Rough figures, taken from calculations and perturbed at random

Calculations on the 1NN complex of the Ge_Al substitutional defect with Mg at a site normally held by Al in α-Al2O3 [R-3c] with approximate HSE06 (remark: some electrons of Ge_Al–Mg_Al(-3) may be the host's own) yield an energy gain upon Ge_Al(-2) + Mg_Al(-1) → Ge_Al–Mg_Al(-3) of -0.47 eV.